Rough figures, taken from calculations and perturbed at random

Calculations on C on O's site next to Mg on Hf's site in HfO2 (space group Pca21) with approximate HSE06 hybrid DFT (remark: C_O–Mg_Hf(-2) has rearranged away from the named sites; the host may rearrange around C_O–Mg_Hf(-2)) yield a (4-/2-) charge transition level below the CBM of 1.68 eV.